AsGa$_{3}$Se$_{3}$ (space group Cm); ML-r²SCAN and r²SCAN+rVV10; static permittivity 11.3